Estimates, from a fitted model

# ML-estimated volume per atom [Å³ per atom]; ML-estimated characteristic Debye temperature [K]
Cu0.25Mn1.75O2: 10.99 463
Eu2O12S4Zn: 13.90 320
K2MgAlF7: 13.14 474
InH5C5NF3: 11.45 212
intermetallic Al5Ir: 16.25 423
Be3Dy2P4Se16: 24.7 203
Pr5Co17SnN4 (praseodymium cobalt tin nitride): 13.62 325
monoclinic AsGaH6NO6 (P21, no. 4): 9.60 356
CeSGa2 (Pnma): 21.1 284
K0.2Rb4.8Au3O2 (potassium rubidium gold oxide): 30.0 135
ZrO0.5Se1.5: 21.3 253
GaWF6: 13.27 296
BiB32O8F16 (C2/m): 11.24 411
C4H9O2Cl0.03N0.97Br2: 11.12 241
Na3C20 (sodium carbide): 10.44 587
Zn1.6Co0.4AsO6: 13.57 364